Approximate values from a learned model for materials that may not exist

Crystal  Functional  Remark  Conduction band offset (CBO, the insulator relative to the semiconductor) [eV]
a-La0.9Mg0.1O1.45/monolayer WS2  ML-r²SCAN with hybrid band edges  a learned potential made the glass; this method failed a lab check  3.45